Calculated results with some random noise added

| formula | space group | case | theory | remark | result |
|---|---|---|---|---|---|
| monoclinic HfO2 | - | Al_Hf substitutional defect with Mg at a site normally held by Hf as its nearest neighbour | approximate HSE06 | the host may rearrange around Al_Hf–Mg_Hf(-1) | energy of the -1/-3 transition above the valence band top 1.57 eV |
| SiGe, ordered as zinc blende (the real alloy is random) | - | B substituting for Si paired with interstitial O | approximate HSE06 | B_Si(-1) can rearrange into a lower defect | binding energy (positive if they attract) (B_Si(-1) + O_i(0) → B_Si–O_i(-1)) 0.52 eV |
| hafnon, HfSiO4 | - | substitutional Al on the Si sublattice | approximate HSE06 | - | ε(0/-1) − E_V 1.2 eV |
| bixbyite Y2O3 | - | silicon substituting for yttrium paired with a V_Y vacancy | approximate HSE06 | Si_Y–v_Y(+2) can rearrange into a lower defect; the host may rearrange around Si_Y–v_Y(+2); a lower state of Si_Y–v_Y(+2) may be missing; the host may rearrange around v_Y(+1) | binding energy (positive if they attract) (Si_Y(+1) + v_Y(+1) → Si_Y–v_Y(+2)) 1.28 eV |
| β-Si3N4 | - | P substituting for Si beside B in place of one Si atom | approximate HSE06 | some electrons of B_Si–P_Si(-4) may be the host's own; B_Si–P_Si(-4) may not be converged; some electrons of P_Si(-3) may be the host's own | fixed-charge binding energy for B_Si(-1) + P_Si(-3) → B_Si–P_Si(-4) -1.3 eV |
| α-Al2O3 | - | Ge_Al substitution next to Si replacing an Al atom | approximate HSE06 | - | (+2/0) level measured from the valence band maximum 5.52 eV |
| α-quartz SiO2 | - | B on Si's site next to interstitial K | approximate HSE06 | the host may rearrange around B_Si–K_i(-2); some electrons of B_Si–K_i(-2) may be the host's own | 0/-2 level relative to the VBM 7.9 eV |
| 4H-SiC | - | interstitial H atoms [+1] | approximate r2SCAN | - | migration barrier (within the (0 0 1) plane) 0.34 eV |
| SnO | - | Mn interstitial, q = +2, tetragonal, unpaired electrons: 5 | approximate r2SCAN | - | activation energy for migration (within the (0 0 1) plane) 0.67 eV |
| zinc-blende CdTe | - | complex of In substituting for Cd and a missing Te atom | approximate HSE06 | - | location of ε(+1/-1) above the valence band edge 1.57 eV |
| tungstenite (WS2) | P63/mmc | V_W-V_W pair | approximate HSE06 | v_W–v_W(-2) may not be converged; v_W–v_W(-3) may not be converged | E(-2/-3) − E_VBM 1.4 eV |
| In2O3 | Ia-3 | Pd(i) in charge state +2, bixbyite, unpaired electrons: 2 | approximate r2SCAN | The lowest form's or the saddle's largest moves, in the smaller cell and then in HSE06, add up to over 0.8 Å, so HSE06's value is less sure; If the spin changes on the way, to 0 unpaired electrons, the barrier in r2SCAN could be as low as 1.35 eV; If the spin changes on the way, to 0 unpaired electrons, the barrier in HSE06 could be as low as 1.25 eV | long-range migration barrier (in all three dimensions) 1.73 eV |